Surrogate-model predictions

ML-predicted HSE06 gives W diffusing interstitially in monoclinic HfO2 (P21/c, #14) (monoclinic, q=+1) a migration barrier of 3.06 eV.
surrogate HSE06 predicts that a Be substitutional on C adjacent to a F substitutional on C in 4H-SiC has a binding energy (positive if they attract) (Be_C(-1) + F_C(+3) → Be_C–F_C(+2)) of 2.09 eV.
estimated HSE06 gives a P substitutional on O adjacent to a Sr substitutional on Al in α-Al2O3 (R-3c, #167) a binding energy (positive if they attract) (P_O(+1) + Sr_Al(-1) → P_O–Sr_Al(0)) of 1.38 eV.